Estimated by a model fitted to DFT

At the ML-predicted HSE06 level, a nearest-neighbor pair of W on the Hf site and Mg replacing a Hf atom in polar orthorhombic HfO2 shows a binding energy associated with Mg_Hf(-2) + W_Hf(-6) → Mg_Hf–W_Hf(-8) of -1.34 eV.